Estimates, from a fitted model

# ML-estimated ionization energy [eV]
Be2Sb3Br9Cl4 | 7.33
AlS | 6.61
ZrS1.11Se0.89 | 6.56
SnH6CNF3 | 7.38